Estimated by a model fitted to DFT

Within ML-predicted r²SCAN+rVV10, hexagonal YGa₂(101̄1) deposited on cubic Rb₂PtCl₆(110) (remark: this method failed a lab check: work of separation) is found to have a work of separation per unit area of 1.17 J m⁻².
orthorhombic Rh₂S₃(001) deposited on cubic RbI(110) was studied in ML-predicted r²SCAN+rVV10, where its work of separation per unit area equals 0.44 J m⁻².
Fm-3m Ac(110) on Pnma CoB(210) was studied in ML-predicted r²SCAN+rVV10, where its work of separation per unit area equals 2.87 J m⁻².
Cmcm HfSi2(010) on P63/mmc C(0001) was studied in ML-predicted r²SCAN+rVV10, where its work of separation per unit area equals 0.63 J m⁻².
cubic Fe₄N(100) deposited on cubic NiSi₂(111) was studied in ML-predicted r²SCAN+rVV10, where its work of separation per unit area equals 3.7 J m⁻².
Within ML-predicted r²SCAN+rVV10, cubic RuAl(110) deposited on tetragonal CuGaS₂(101) (remark: this method failed a lab check: work of separation) is found to have a work of separation per unit area of 1.81 J m⁻².
hexagonal Ti₂GaC(0001) deposited on monoclinic SrBiO₃(011) was studied in ML-predicted r²SCAN+rVV10 (remark: this method failed a lab check: work of separation), where its work of separation per unit area equals 4.67 J m⁻².
Within ML-predicted r²SCAN+rVV10, cubic Ta₃Al₂C(100) deposited on cubic Rb₂PbCl₆(100) (remark: this method failed a lab check: work of separation) is found to have a work of separation per unit area of 1.62 J m⁻².
Within ML-predicted r²SCAN+rVV10, orthorhombic Pd₃B(110) deposited on cubic InSb(110) (remark: this method failed a lab check: work of separation) is found to have a work of separation per unit area of 2 J m⁻².
cubic LaRh₂(100) deposited on cubic GaAs(100) was studied in ML-predicted r²SCAN+rVV10 (remark: this method failed a lab check: work of separation), where its work of separation per unit area equals 3.44 J m⁻².
Within ML-predicted r²SCAN+rVV10, tetragonal MnPd(110) deposited on orthorhombic Cu₃Al(021) is found to have a work of separation per unit area of 3.02 J m⁻².
tetragonal RbAlF₄(001) deposited on hexagonal AlN(101̄0) was studied in ML-predicted r²SCAN+rVV10, where its work of separation per unit area equals 0.27 J m⁻².
orthorhombic ZrPtGe(001) deposited on cubic TmIn₃(100) was studied in ML-predicted r²SCAN+rVV10, where its work of separation per unit area equals 2.84 J m⁻².
orthorhombic VB(001) deposited on cubic NbIr₃(110) was studied in ML-predicted r²SCAN+rVV10, where its work of separation per unit area equals 6.31 J m⁻².
Within ML-predicted r²SCAN+rVV10, cubic ScAs(100) deposited on cubic HoS(100) is found to have a work of separation per unit area of 1.71 J m⁻².
tetragonal Ca₄As₂O(001) deposited on cubic RuTe₂(100) was studied in ML-predicted r²SCAN+rVV10, where its work of separation per unit area equals 0.61 J m⁻².
Within ML-predicted r²SCAN+rVV10, cubic NdPt₂(110) deposited on orthorhombic LaScO₃(100) (remark: this method failed a lab check: work of separation) is found to have a work of separation per unit area of 1.75 J m⁻².
Within ML-predicted r²SCAN+rVV10, a film of W(110) on GeO₂(0001) (quartz type) (remark: this method failed a lab check: a work of adhesion's change between two substrates) is found to have an interface separation energy of 0.74 J m⁻².
Fm-3m Ir(110) on I4/mcm Ta5Si3(110) was studied in ML-predicted r²SCAN+rVV10, where its work of separation per unit area equals 5.89 J m⁻².
Pm-3m HfRu(110) on P6/mmm BaAg5(0001) was studied in ML-predicted r²SCAN+rVV10, where its work of separation per unit area equals 2.55 J m⁻².
tetragonal MoO₂(100) deposited on tetragonal LaCuOS(001) was studied in ML-predicted r²SCAN+rVV10 (remark: this method failed a lab check: work of separation), where its work of separation per unit area equals 0.81 J m⁻².
cubic Ni₃Si(111) deposited on hexagonal La(0001) was studied in ML-predicted r²SCAN+rVV10, where its work of separation per unit area equals 3.17 J m⁻².
rhombohedral SrSn₂As₂(0001) deposited on cubic Mg₃NF₃(100) was studied in ML-predicted r²SCAN+rVV10 (remark: this method failed a lab check: work of separation), where its work of separation per unit area equals 0.29 J m⁻².
Within ML-predicted r²SCAN+rVV10, tetragonal PdHg(111) deposited on cubic Al(110) is found to have a work of separation per unit area of 3.25 J m⁻².
cubic HoRh(111) deposited on cubic Ni₃Si(110) was studied in ML-predicted r²SCAN+rVV10, where its work of separation per unit area equals 3.89 J m⁻².
Ccce AuSn4(001) on P-6m2 WC(11-20) was studied in ML-predicted r²SCAN+rVV10, where its work of separation per unit area equals 2.38 J m⁻².
F-43m ZnTe(110) on Fddd Sc2S3(001) was studied in ML-predicted r²SCAN+rVV10, where its work of separation per unit area equals 0.31 J m⁻².
Within ML-predicted r²SCAN+rVV10, orthorhombic YGe(010) deposited on cubic Ag₂O(110) (remark: this method failed a lab check: work of separation) is found to have a work of separation per unit area of 3.82 J m⁻².
Fm-3m Li2Te(111) on P-4m2 AlGaAs2(001) [zincblende (100)] was studied in ML-predicted r²SCAN+rVV10, where its work of separation per unit area equals 0.56 J m⁻².
tetragonal Hf₃Si₂(100) deposited on cubic Rh(111) was studied in ML-predicted r²SCAN+rVV10, where its work of separation per unit area equals 5.01 J m⁻².
cubic LiGa(100) deposited on cubic VN(100) was studied in ML-predicted r²SCAN+rVV10, where its work of separation per unit area equals 1.33 J m⁻².
orthorhombic HfTe₅(021) deposited on cubic Ta(110) was studied in ML-predicted r²SCAN+rVV10, where its work of separation per unit area equals 2.25 J m⁻².